largely disordered SbPd on amorphous Al2O3; ML-r2SCAN meta-GGA (remark: a learned potential made the glass; this method failed a lab check); effective work function of the metal on the dielectric 4.76 eV
interface between crystalline PtW and a-ZrO2, interfacial oxygen 4.5 nm⁻²; ML-r2SCAN meta-GGA (remark: a learned potential made the glass; this method failed a lab check); effective work function of the metal on the dielectric 4.80 eV
interface between Ba3Mo and a-HfSiO4; ML-r2SCAN meta-GGA (remark: a learned potential made the glass; this method failed a lab check); effective work function of the metal on the dielectric 3.61 eV
interface between AuCr and a-ZrO2; ML-r2SCAN meta-GGA (remark: a learned potential made the glass; this method failed a lab check); effective work function of the metal on the dielectric 4.28 eV
interface between CdN and a-ZrO2; ML-r2SCAN meta-GGA (remark: a learned potential made the glass; this method failed a lab check); effective work function of the metal on the dielectric 4.02 eV
largely disordered Tl3Zr on amorphous HfO2 with 4.5 O/nm² between them; ML-r2SCAN meta-GGA (remark: a learned potential made the glass; this method failed a lab check); effective work function of the metal on the dielectric 4.12 eV
Nb3Sb on amorphous Al2O3 with 7 O/nm² between them; ML-r2SCAN meta-GGA (remark: a learned potential made the glass; this method failed a lab check); effective work function of the metal on the dielectric 4.73 eV
interface between AlBa and a-Al2O3, interfacial oxygen 7 nm⁻²; ML-r2SCAN meta-GGA (remark: a learned potential made the glass; this method failed a lab check); effective work function of the metal on the dielectric 3.22 eV
interface between Ca3Ni and a-HfO2; ML-r2SCAN meta-GGA (remark: a learned potential made the glass; this method failed a lab check); effective work function of the metal on the dielectric 3.25 eV
interface between CdSi3 and a-ZrO2; ML-r2SCAN meta-GGA (remark: a learned potential made the glass; this method failed a lab check); effective work function of the metal on the dielectric 3.86 eV
interface between largely disordered Sc3Os and a-HfO2; ML-r2SCAN meta-GGA (remark: a learned potential made the glass; this method failed a lab check); effective work function of the metal on the dielectric 3.44 eV
Y3Mo on amorphous Al2O3; ML-r2SCAN meta-GGA (remark: a learned potential made the glass; this method failed a lab check); effective work function of the metal on the dielectric 3.38 eV